{"compound": "K3O7Si2Y", "space_group": "P6_3/mmc, #194", "method": "ML-DFT-r2SCAN", "electron band mass [m₀]": 0.58}
{"compound": "Al2O7Si2", "space_group": "Fd-3m, #227", "method": "ML-DFT-r2SCAN", "B0 [GPa]": 297}
{"compound": "LiLuOSe", "space_group": "P4/nmm, #129", "method": "ML-r2SCAN, quasi-harmonic to first order", "αV/3 at room temperature (r2SCAN) [10⁻⁶/K]": 15.8}
{"compound": "Cu2SeTeY8(021)", "space_group": "F222, #22", "method": "ML-DFT-r2SCAN", "E_surf [J/m2]": 0.96}
{"compound": "AgScO2", "space_group": "R-3m", "method": "ML-r2SCANh", "ε∞": 4.90}
{"compound": "Fe2GaO6V", "space_group": "Pna2_1, #33", "method": "ML-r2SCAN+U", "rigidity modulus [GPa]": 68}
{"compound": "amorphous Sb23As6Se71", "method": "ML-r2SCAN+D3", "remark": "a learned potential made the glass", "predicted band gap excluding tail states [eV]": 1.09}
{"compound": "GeO5Sc2(010)", "space_group": "P-1, #2", "method": "ML-DFT-r2SCAN", "valence band maximum below the vacuum level [eV]": 6.83}